Within ML-DFT (r2SCAN), Tl-doped Ag at 500 K is found to have a GB segregation free energy of -0.26 eV.
Within ML-DFT (r2SCAN), P-doped Mo at 700 K is found to have a GB segregation free energy of -1.78 eV.
N in Ni at 400 K was studied in ML-DFT (r2SCAN), where its GB segregation free energy equals -0.93 eV.
Zr in Al at 900 K was studied in ML-DFT (r2SCAN), where its GB segregation free energy equals -0.42 eV.
Br-doped Ir at 750 K was studied in ML-DFT (r2SCAN), where its GB segregation free energy equals -1.75 eV.
Within ML-DFT (r2SCAN), Bi-doped Cu at 900 K is found to have a GB segregation free energy of -1.00 eV.
Pd-doped Ta at 400 K was studied in ML-DFT (r2SCAN), where its GB segregation free energy equals -0.57 eV.
Within ML-DFT (r2SCAN), In-doped Ni at 600 K is found to have a GB segregation free energy of -0.74 eV.
In-doped Pt at 700 K was studied in ML-DFT (r2SCAN), where its GB segregation free energy equals -0.17 eV.
W-doped Al at 800 K was studied in ML-DFT (r2SCAN), where its GB segregation free energy equals -0.35 eV.
La-doped Ni at 800 K was studied in ML-DFT (r2SCAN), where its GB segregation free energy equals -2.19 eV.
Cd in W at 650 K was studied in ML-DFT (r2SCAN), where its GB segregation free energy equals -1.44 eV.